Approximate values from a learned model for real and hypothetical materials (not calculations):

Q: What does ML-r²SCAN+rVV10 give for beryllium mercury selenide (BeHgSe$_2$) (Pnma)?
A: The effective mass of a hole (m*$_h$) is 0.6 m_e.

Task: estimate the ML-r²SCAN+rVV10 result for magnesium lanthanum copper selenide (MgLaCuSe$_3$) (Cmcm).
Answer: effective mass of a hole (m*$_h$) 1.1 m_e